Estimates from a network trained on simulations (not first-principles results)

Crystal, Space group, Method, Surface energy [J/m²]
(0001) InMn2Ni3 surface, "P-3m1, No. 164", ML-r2SCAN, 1.72
(101) GeMg2Se4 surface, "Fddd, No. 70", ML-r2SCAN+rVV10, 0.47